These calculated values have been blurred a little, so none is exact

| compound | symmetry | system | method | remark | result |
|---|---|---|---|---|---|
| monoclinic HfO2 | - | nearest-neighbor pair of In substituting for Hf and Ba in place of one Hf atom | approximate HSE06 | - | energy lowering upon pairing, Ba_Hf(-2) + In_Hf(-1) → Ba_Hf–In_Hf(-3) -0.6 eV |
| alpha-Al2O3 | - | Ca_Al substitution | approximate HSE06 | - | transition level above valence band (0/-1) 1.44 eV |
| diamond cubic Si | Fd-3m | Zn on Si's site next to interstitial O | approximate HSE06 | - | distance of the 0/-1 level below the conduction band 0.01 eV |
| Au | - | mobile interstitial O, fcc | approximate r2SCAN | - | migration barrier (in all three dimensions) 0.76 eV |
| SiGe, ordered as zinc blende (the real alloy is random) | - | P_Ge-F_i pair | approximate HSE06 | F_i can rearrange into a lower defect | binding energy (positive if they attract) (Fermi level at mid-gap) 0.63 eV |
| cubic In2O3 | - | nitrogen at an oxygen site next to a zinc atom occupying an indium site | approximate HSE06 | - | thermodynamic charge transition level (+2/+1) from the valence band 1.85 eV |
| zircon-type ZrSiO4 | - | F on O's site next to a vacancy of Zr | approximate HSE06 | the host may rearrange around F_O–v_Zr(+2); a lower state of F_O–v_Zr(+2) may be missing; the host may rearrange around v_Zr(+1); a lower state of v_Zr(+1) may be missing | binding energy for F_O(+1) + v_Zr(+1) → F_O–v_Zr(+2) 1.06 eV |
| bulk hexagonal BN | - | Ag(i) [0], unpaired electrons: 1 | approximate r2SCAN | - | long-range migration barrier (within the (0 0 1) plane) 0.04 eV |
| 4H-SiC | P63mc | first-neighbour pair formed by the O interstitial and Si substituting for C | approximate HSE06 | - | binding energy (positive if they attract) (Si_C(0) + O_i(0) → Si_C–O_i(0)) 0.56 eV |
| ZB GaAs | - | Cu_Ga-S_As complex | approximate HSE06 | - | binding energy with the Fermi level at the valence band's top 0.58 eV |
| quartz (SiO2) | P3221 | complex of C substituting for O and C in place of one Si atom | approximate HSE06 | - | binding energy with pair and constituents neutral 2.46 eV |
| hafnon (HfSiO4) | - | Ti_Hf substitution paired with a Hf vacancy | approximate HSE06 | - | E(0/-2) − E_VBM 1.78 eV |
| wurtzite GaN | - | Zn on Ga's site next to interstitial Ga | approximate HSE06 | Zn_Ga–Ga_i(+2) has rearranged away from the named sites | defect-pair binding energy for Zn_Ga(-1) + Ga_i(+3) → Zn_Ga–Ga_i(+2) 3.35 eV |
| cubic Y2O3 | Ia-3 | single Hf atom replacing Y next to a single H interstitial | approximate HSE06 | - | reaction energy gain for Hf_Y(+1) + H_i(-1) → Hf_Y–H_i(0) -0.13 eV |
| β-Si3N4 | - | complex of substitutional C on the Si sublattice and O substituting for N | approximate HSE06 | - | E(-1/-2) − E_VBM 4.75 eV |
| monoclinic ZrO2 | P21/c | single Sr atom replacing Zr directly beside substitutional Al on the Zr site | approximate HSE06 | the host may rearrange around Al_Zr–Sr_Zr(0); the host may rearrange around Sr_Zr(0) | binding energy (positive if they attract) (Al_Zr(0) + Sr_Zr(0) → Al_Zr–Sr_Zr(0)) 1.68 eV |